Sr5Ti5Sn (P-6m2), Ti and Sn on each other's sites, charge: 0 | ML-r2SCAN | antisite pair formation energy (nearby sites): 1.57 eV
non-crystalline Ta2O5-HfO2-ZrO2 (molar ratio 63.9:19.7:16.4) | ML-r2SCAN with HSE06's shift (remark: a learned potential made the glass; this method failed a lab check) | predicted E_Tauc: 4.70 eV
cubic Ta12Al5Cr18Sn5 (No. 200) | ML-r2SCAN | shear modulus: 97 GPa
In3Ga (P63/mmc), (0001) surface | ML-r2SCAN | work function: 3.95 eV
monoclinic Sb2Ni3S8 (No. 13) | ML-r2SCAN | electron effective mass m*: 0.78 m_0
triclinic K4UZn13PbSe18 (No. 1), at 300 K | ML-r2SCAN | lattice thermal conductivity κ_pure of isotopically pure material: 0.75 W/(m K)
film of Ni2Ge(101) on AlN(10-10), lattice match 2 | ML-r2SCAN+rVV10 with HSE06 band edges (remark: this method failed a lab check) | electron injection barrier: 3.05 eV
interface between HfC and In2AsP(110) | ML-r2SCAN with HSE06 band edges (remark: this method failed a lab check) | electron injection barrier: -0.21 eV
monoclinic Mg2HgS3 (No. 9) | ML-r2SCAN | high-frequency dielectric constant ε∞ (r2SCAN): 4.87
(110) cubic VW2 surface (No. 227) | ML-PBEsol | surface energy: 3.52 J/m^2
double-layer TiNbS4 | ML-r2SCAN+rVV10 (remark: this method failed a lab check) | W_sep: 0.349 J/m^2
rhombohedral Sr7Hf(BO3)6 (No. 148), niobium-for-hafnium substitution | ML-HSE06 (remark: further charges may be stable) | charge-state transition level (0/+1) referenced to the VBM: 3.15 eV
rhombohedral La2NiGeO6 (No. 148) | ML-r2SCAN | shear modulus: 75 GPa
ScSe on 4H-SiC(0001) | ML-r2SCAN with HSE06 band edges (remark: this method failed a lab check) | electron injection barrier: 1.30 eV
hexagonal Ga (No. 194), isolated Al solute atom | ML-r2SCAN | E_sol relative to the pure solute element: 0.27 eV
monoclinic Sr7Mn4Zn2Fe10O33 (No. 14) | ML-r2SCAN+U | predicted electronic band gap: 0.13 eV
interface between Bi and GaP(100) | ML-r2SCAN | specific interfacial energy: 0.79 J/m^2
tetragonal TaAu6Cd (No. 123) | ML-r2SCAN | bulk modulus B: 153 GPa
P42/mnm CrO2(101) on R-3m Ba2PCl(0001) | ML-r2SCAN+rVV10 (remark: this method failed a lab check) | ideal work of separation: 1.00 J/m^2
rhombohedral Er3Hf9Si3P2C7 (No. 166) | ML-r2SCAN | electrical resistivity at 300 K: 30.7 uOhm cm
triclinic Mn2ZnPd2O8 (No. 2) | ML-HSE06 | high-frequency dielectric constant: 7.01
CoCr2O4 (I41/amd) | ML-r2SCAN+U and HSE06 | ε(0): 9.8
monoclinic BaGaSiN3 (No. 4), neutral vacant nitrogen site, N-rich | ML-r2SCAN | E_f: 4.01 eV
β-Al0.25In0.5Ga1.25O3/β-AlIn0.25Ga0.75O3 on β-Al1.5In0.25Ga0.25O3(010) | an ML model of a dielectric-dependent hybrid+SOC (remark: this method failed a lab check) | valence band lineup (first layer measured from the second layer): 0.27 eV
Mg2ScZnCu5Ru (P4/mmm) | ML-r2SCAN | shear modulus: 44.1 GPa
monoclinic C8H14K2O12 (No. 14), vanadium-for-hydrogen substitution | ML-HSE06 (remark: further charges may be stable) | acceptor ionization energy (-1/0): 5.03 eV
triclinic La2Sc2Co9Si6C12 (No. 1) | ML-r2SCAN | shear modulus: 94 GPa
cubic Zn3CdTe3Se (No. 216) | ML-r2SCAN+rVV10 | orientation-averaged linear expansion coefficient α(300 K): 7.3 ×10⁻⁶ K⁻¹
orthorhombic PbYO(BO3) (No. 39) | ML-r2SCAN | ε(0): 16.5
non-crystalline SiO2–La2O3–TiO2 (71.5 mol% SiO2, 21.2 mol% La2O3, 7.3 mol% TiO2) | ML-r2SCAN (remark: a learned potential made the glass) | predicted electronic gap counting tail states: 3.81 eV
(10-14) rhombohedral SnSiS3 surface (No. 148) | ML-r2SCAN+rVV10 | E_vac − E_VBM: 5.52 eV
tetragonal Al2SeO6 (No. 136) | ML-r2SCAN+rVV10 | electron effective mass m*: 0.50 m_0